Surrogate-model predictions

When the Tl(0001)–Al2SiO5(001) (andalusite structure) interface is calculated with estimated r2SCAN+rVV10 (remark: this method failed a lab check: a work of adhesion's change between two substrates), the work of separation is 0.5 J m-2.

We ran estimated r2SCAN+rVV10 on cubic V3Ge(110)/CrSi2-type TaGe2(10-10) and found that its work of separation is 5 J m-2.

We ran estimated r2SCAN+rVV10 on cubic Mo3Ga(110)/B2 TbZn(110) and found that its work of separation is 3.8 J m-2.

When tetragonal Nb5Se4(100)/cubic GaAs(110) is calculated with estimated r2SCAN+rVV10 (remark: this method failed a lab check: work of separation), the work of separation is 0.4 J m-2.

When cubic Fe(100)/orthorhombic BaZnOS(110) is calculated with estimated r2SCAN+rVV10 (remark: this method failed a lab check: work of separation), the work of separation is 1.6 J m-2.

We ran estimated r2SCAN+rVV10 on Pm-3m LuMg(110) on P63/mmc Cd(0001) and found that its work of separation is 1.9 J m-2.

When I4/mcm CuAl2(211) on P63/mcm Zr5Si3(10-11) is calculated with estimated r2SCAN+rVV10, the work of separation is 3.3 J m-2.

We ran estimated r2SCAN+rVV10 on face-centered cubic Au(111)/hexagonal Ta4AlC3(0001) and found that its work of separation is 3.9 J m-2.

We ran estimated r2SCAN+rVV10 on Pm-3m TaIr3(100) on C2/m Hf2Te(100) and found that its work of separation is 3.7 J m-2.

We ran estimated r2SCAN+rVV10 on Pnma SrNbO3(010) on Fm-3m VN(100) and found that its work of separation is 2.9 J m-2.

We ran estimated r2SCAN+rVV10 on CuAu-I-type MnPt(001)/sulvanite-type Cu3VSe4(100) (remark: this method failed a lab check: work of separation) and found that its work of separation is 1.8 J m-2.

We ran estimated r2SCAN+rVV10 on face-centered cubic Al(111)/hexagonal CaAgP(10-10) (remark: this method failed a lab check: work of separation) and found that its work of separation is 1.8 J m-2.

We ran estimated r2SCAN+rVV10 on Fm-3m ZrO2(111) on R-3m RbLuSe2(11-20) and found that its work of separation is 0.8 J m-2.

When hexagonal Ta2AlC(0001)/cubic CoSi2(111) is calculated with estimated r2SCAN+rVV10, the work of separation is 4.5 J m-2.

We ran estimated r2SCAN+rVV10 on Im-3m Li(110) on P4132 Ta3Al2C(100) and found that its work of separation is 2.5 J m-2.

We ran estimated r2SCAN+rVV10 on the Ce(111)–Mo2C(101) (ζ-Fe2N structure) interface (remark: this method has passed no lab check, and failed one on pairs that react) and found that its work of separation is 3.8 J m-2.